A machine-learned model estimated all of the following values to approximate the stated functional; they are not calculations or measurements. Some random noise has been added.

What does ML-estimated r2SCAN+rVV10 give for the relaxed work of separation (impurity left on the energetically preferred surface) of an overlayer of Ti(0001) on Sr-ended orthorhombic perovskite-type SrHfO3(010) with B impurities at 1.2e15 cm⁻² at the buried interface (remark: this method failed a lab check: a work of adhesion's change between two substrates)? 1.4 J/m2.
We report the ML-estimated r2SCAN+rVV10 relaxed film-substrate work of separation for Cr(110) bonded to MgO(110) (rock salt structure) with 8.0 N atoms per square nanometre in between (remark: this method failed a lab check: a work of adhesion's change between two substrates) as 1.7 J/m².
The entry for the interface between La(111) and Ti-ended aluminium diboride-type TiB2(0001) containing 0.50 ML of Zr (remark: this method has passed no lab check, and failed one on pairs that react) records the ML-estimated r2SCAN+rVV10 separation energy per unit area (after relaxation, impurity kept on the side that minimizes the energy) as 2.6 J/m2.
The relaxed adhesion energy (work per area to split the interface, minimized over which surface keeps the impurity) for Au(111) in contact with rock salt-type BaO(001) across an interface containing an amount of B equivalent to 0.27 ML (remark: not checked against measurements), according to ML-estimated r2SCAN, is about 1.54 J/m2.
Estimated work of separation (relaxed separated slabs minus the joined interface, per unit area, with the impurity on its preferred side) for the Ag(111)-on-rock salt-type TaN(001) interface carrying 12.3 atoms of C per square nanometre (remark: not checked against measurements) (ML-estimated r2SCAN): 1.3 J/m2.
Property: interfacial work of separation; system: the Au(001)/FeSi-type CoSi(110) junction incorporating an amount of S equivalent to 0.40 ML (remark: this method has passed no lab check, and failed one on pairs that react); ML-estimated r2SCAN+rVV10 value: 1.23 J/m².
Evaluating the interfacial work of separation for the interface between W(110) and rock salt-type MgO(001) containing Cl at a dose of 1.4e15 cm^-2 (remark: this method failed a lab check: a work of adhesion's change between two substrates) with ML-estimated r2SCAN+rVV10 gives about 1.07 J/m².
The entry for Ag(111) on rutile-type GeO2(101) with 6.5e14 atoms/cm² of Cl where the two meet (remark: this method failed a lab check: a work of adhesion's change between two substrates) records the ML-estimated r2SCAN+rVV10 relaxed work of separation (cost per unit area of detaching the film, with the impurity on the more favourable face) as 0.22 J/m².
For the interfacial work of separation (both surfaces relaxed, impurity retained by the one that binds it more strongly) for K(110) bonded to MoC(10-11) (tungsten carbide structure) with 6.6e14 H atoms per square centimetre in between (remark: not checked against measurements), the ML-estimated r2SCAN value is 0.7 J/m².
Result for Ba(110) deposited over S at a dose of 7.6e14 cm^-2 on rock salt-type TiC(110) (remark: this method has passed no lab check, and failed one on pairs that react), ML-estimated r2SCAN+rVV10 level, relaxed separation energy per unit area: 0.7 J/m2.
Result for Cu(111) on ilmenite-type ZnTiO3(0001) with O impurities at 1.1e15 cm⁻² where the two meet (remark: not checked against measurements), ML-estimated r2SCAN level, relaxed interfacial work of separation: 0.36 J/m².
In the ML-estimated r2SCAN+rVV10 description of SiC(110) (zinc blende structure) covered first with a sheet density of 1.3e15 F atoms per cm² and then with Au(111) (remark: this method failed its lab check), the relaxed film-substrate work of separation is 0.5 J/m².
